Estimated by a model fitted to DFT

NiSi₂(111) grown on WSi₂(001)
functional: ML-estimated r²SCAN+rVV10
work of separation: 2.65 J/m²

WSi₂(001) grown on LaPd₃(100)
functional: ML-estimated r²SCAN+rVV10
work of separation: 4.1 J/m²

Mg₃P₂O₈(011) grown on CdP₂(100)
functional: ML-estimated r²SCAN+rVV10
work of separation: 0.43 J/m²

I41md TaAs(103) on P4/mmm TiAl(001)
functional: ML-estimated r²SCAN+rVV10
work of separation: 4.09 J/m²